These calculated values have been blurred a little, so none is exact

At the approximate hybrid DFT (HSE06) level, a carbon substitutional on aluminum adjacent to a titanium substitutional on aluminum (C(Al)–Ti(Al)) in alpha-Al2O3 (R-3c) (remark: C_Al–Ti_Al(0) has rearranged away from the named sites) shows a trap level Et − Ev (0/2+) of 4.2 eV.